Approximate values from a learned model for materials that may not exist (not simulated directly):

1. Sc3Ni6Al2 (Im-3m, #229): ML-r2SCAN plasma frequency 2.4 eV
2. CsKAg4Te3 (C2/m, #12): ML-r2SCAN+rVV10 shear modulus of elasticity 11 GPa
3. Al0.4375Ga0.5625P0.6875Sb0.3125/In0.9375Ga0.0625As0.625P0.375 heterojunction, pseudomorphic on AlAs0.875Sb0.125(001): ML-HSE06 with spin–orbit coupling (remark: this method failed a lab check) CBM of In0.9375Ga0.0625As0.625P0.375 relative to Al0.4375Ga0.5625P0.6875Sb0.3125 -0.6 eV
4. MgLaGaO4 (R3m, #160): ML-r2SCAN (remark: without LO-TO splitting) maximum zone-center phonon frequency (no LO-TO splitting) 694 1/cm